Compound	Method	Ideal work of separation (unrelaxed) [J m-2]
As(01-12)–single-layer MoSi<sub>2</sub>N<sub>4</sub> interface	ML-r2SCAN+rVV10	0.32
Ti<sub>2</sub>CCl<sub>2</sub>–single-layer GaTe interface	ML-r2SCAN+rVV10	0.21
Mg(0001)–single-layer GaS interface	ML-r2SCAN+rVV10	0.21
monolayer PdSe2 on Mg(10-10)	ML-r2SCAN+rVV10	2.61